compound  space group  theory  plasma frequency [eV]
CuPaOS  R-3m, no. 166  ML-r2SCAN  1.08
Sr-Ca-Ga compound Sr$_{3}$Ca$_{7}$Ga$_{4}$  C2/m, no. 12  ML-r2SCAN  1.63
Ca12MgCu5  P4/nmm  ML-r2SCAN  2.97
LaTi2In2  P4/mbm  ML-r2SCAN  1.69